Surrogate-model predictions

## V(110) on Ta-ended Ta2N(0001) (ε-Fe2N structure)
ML-r2SCAN+rVV10 results
remark: this method has passed no lab check, and failed one on pairs that react
interface separation energy: 5.64 J/m^2